Machine-learning estimates, not calculations

According to ML-HSE06, the (I_O + Y_Hf) complex in ferroelectric orthorhombic hafnium dioxide has a binding energy Eb for (I_O–Y_Hf)[0] formed from I_O[1+] + Y_Hf[1−] (energy released on pairing) of 0.41 eV.
According to ML-estimated HSE06, N on C's site next to O on C's site in C in Fd-3m has a binding energy Eb for (N_C–O_C)[1+] formed from N_C[1+] + O_C[0] (energy released on pairing) of 2.51 eV.
According to estimated HSE06, the (B_Al + In_Al) complex in sapphire (aluminium oxide) has a binding energy Eb for (B_Al–In_Al)[4−] formed from B_Al[2−] + In_Al[2−] (energy released on pairing) of 0.67 eV.
According to estimated HSE06, Mn on Zr's site next to a vacancy of Zr in HfZrO4 in Pc (an ordered alloy) has a binding energy Eb for (Mn_Zr–V_Zr)[3−] formed from Mn_Zr[1−] + V_Zr[2−] (energy released on pairing) of 0.55 eV.
According to ML-predicted HSE06, the complex formed by arsenic incorporated on the silicon sublattice and vanadium at an interstitial site in 4H-silicon carbide has a binding energy Eb for (As_Si–vanadium_i)[2+] formed from As_Si[1+] + vanadium_i[1+] (energy released on pairing) of -0.25 eV.
According to surrogate HSE06, Nb on Ga's site next to interstitial Na in beta-Ga2O3 in C2/m has a binding energy Eb for neutral defects (energy released on pairing) of 0.09 eV.
According to estimated HSE06, the (Te_N + V_Al) complex in AlN (aluminum nitride) has a binding energy Eb for (Te_N–V_Al)[1+] formed from Te_N[1+] + V_Al[0] (energy released on pairing) of 4.94 eV.
At the surrogate HSE06 level, the (P_O + Mn_i) complex in alpha-stannous oxide in P4/nmm, No. 129 shows a binding energy Eb for (P_O–Mn_i)[2+] formed from P_O[1−] + Mn_i[3+] (energy released on pairing) of 1.19 eV.